A machine-learned model estimated all of the following values to approximate the stated functional; they are not calculations or measurements. Some random noise has been added.

The surrogate r2SCAN value of the segregation energy (negative when the best interface site is more stable than a site inside the semiconductor) for the Zn (hcp)/Si(110) heterointerface hosting one Hf atom in an interstitial position (remark: an idealized interface) is -2.4 eV.
If you need the interstitial-to-cluster binding energy for Mo at an interstitial site added to the vacancy-centred BiV cluster in Si (Fd-3m) (remark: all defects neutral), surrogate HSE06 gives about 2.62 eV.
System: the Ga vacancy and Sc substituting for Ga on neighbouring sites in GaP (F-43m); functional: surrogate HSE06; defect-pair binding energy (all species neutral, positive for attraction): 0.3 eV.
The surrogate r2SCAN data give the energy of segregation (dopant at the optimal interface site minus dopant in the semiconductor) for the TiGe2/Ge(111) heterointerface hosting interstitial Ag (remark: an idealized interface) as about -1.4 eV.
For a system consisting of B at an interstitial site at the interface of VNi2 on Ge(001) (remark: an idealized interface), the surrogate r2SCAN segregation energy per atom (most stable interface position minus a position inside the semiconductor) is about -2.76 eV.
In the surrogate HSE06 description of a complex of the Al interstitial and C occupying one N site at nearest-neighbour separation in Si3N4, the pair binding strength (energy by which the neutral pair lies below its separate neutral constituents) is about 4.69 eV.
Density functional theory with surrogate HSE06 puts the neutral binding energy (referenced to the two isolated neutral defects, positive if pairing is favoured) for SiGe, ordered as zinc blende (the real alloy is random) with a single Be atom replacing Si sitting right next to a single Li atom replacing Ge at 1.47 eV.
